Machine-learning estimates, not calculations

silicon, Ag_Si-Zn_Si pair / ML-predicted HSE06 / binding energy for Ag_Si(0) + Zn_Si(0) → Ag_Si–Zn_Si(0) 1.8 eV